Neural-network predictions for possibly hypothetical materials.

When SrIn₂P₂(10-10) [P6₃/mmc] on tungsten diselenide (0001) [P6₃/mmc] is calculated with ML-r2SCAN+rVV10 with HSE06 band edges, the VBO (SrIn₂P₂ relative to WSe₂) is 1.4 eV.

We ran ML-DFT-r2SCAN on TlAg₂Zr₂ [I4/mmm] and found that its ΔHf is 0.0 eV atom⁻¹.

We ran ML-DFT-r2SCAN on the Ca₇ZrSi₆O₂₁ (10-11) surface [R-3] and found that its surface energy γ is 1.2 J m⁻².

When YbHgF₄ [P4/mmm] is calculated with ML-DFT-HSE06, the predicted E_gap is 0.0 eV.

We ran ML-DFT-r2SCAN on phosphorus in copper at 550 K and found that its ΔG_seg (bulk → GB) is -0.9 eV.

When a (100) slab of BaTe (barium telluride) [Fm-3m] is calculated with ML-DFT-r2SCAN, the ionization energy is 4.5 eV.

When Cr₄GaAg [P2₁2₁2] is calculated with ML-DFT-r2SCAN, the shear modulus is 59 GPa.

When Pd(111) on Ti2N(111) (anti-rutile structure) is calculated with ML-r2SCAN+rVV10 (remark: this method failed a lab check), the work of separation is 4.0 J m⁻².

We ran ML-DFT-HSE06 on amorphous Ge₂₄As₂₅S₅₁ (remark: a learned potential made the glass) and found that its predicted bandgap without tail states is 2.4 eV.

We ran ML-DFT-r2SCAN on Cu2AuIn4 [R-3m] and found that its ΔHf is -0.1 eV atom⁻¹.

When SrZn(SO4)2 [C2/m] is calculated with ML-DFT-HSE06, the predicted E_gap is 7.0 eV.

We ran ML-DFT-r2SCAN on Mg₃Sc₁₁Tl₃Pt₁₃ [C2/m] and found that its free-carrier plasma frequency is 3.1 eV.

We ran ML-r2SCAN+rVV10 on amorphous 71.7ZnO-15.6Ga₂O₃-12.7HfO₂ (mol%) (remark: a learned potential made the glass) and found that its density ρ is 6.0 g cm⁻³.

We ran ML-DFT-r2SCAN on the Ba₃Ac₈Be₃Se₉O₉ (001) surface [Pm] and found that its surface energy γ is 0.7 J m⁻².

We ran ML-r2SCAN+D3 on amorphous Ga₉Si₅S₈₆ (remark: a learned potential made the glass) and found that its formation energy is -0.2 eV atom⁻¹.

When a (102) slab of ZnGa₂Se₄ (zinc gallium selenide) [I-42m] is calculated with ML-r2SCAN+rVV10, the surface energy γ is 0.6 J m⁻².